Estimates for ideal, clean interfaces

compound & theory & remark & result \\
\hline
CdSe(11-20) [P63mc] on SnO2(110) [P42/mnm] & ML-estimated r2SCAN+rVV10 & - & ideal work of separation (W_sep) 0.6 J/m^2 \\
ZrS(001) [P4/nmm] on HfSe3(101) [P21/m] & ML-estimated r2SCAN+rVV10 & this method failed a lab check: work of separation & ideal work of separation (W_sep) 0.5 J/m^2 \\
Rb2Se(110) [Fm-3m] on Si3N4(10-10) [P31c] & ML-estimated r2SCAN+rVV10 & - & ideal work of separation (W_sep) 1.9 J/m^2 \\
Al3Sc(111)–CuAl2-type Ni2B(101) interface & ML-estimated r2SCAN+rVV10 & this method has passed no lab check, and failed one on pairs that react & separation work 3.8 J/m^2 \\
CuZn(110)–Si3N4(10−10) (α-silicon nitride type) interface & ML-estimated r2SCAN+rVV10 & this method failed its lab check & separation work 2.1 J/m^2 \\
P-3m1 Ti2O(10-10) on Fd-3m C(100) & ML-estimated r2SCAN+rVV10 & this method failed a lab check: work of separation & ideal work of separation (W_sep) 6.9 J/m^2 \\
HfB12(110) [Fm-3m] on HfMo2(100) [Fd-3m] & ML-estimated r2SCAN+rVV10 & - & ideal work of separation (W_sep) 5.6 J/m^2 \\
P4/nmm ZrS(001) on Pm-3m TbHg(111) & ML-estimated r2SCAN+rVV10 & - & ideal work of separation (W_sep) 1.5 J/m^2 \\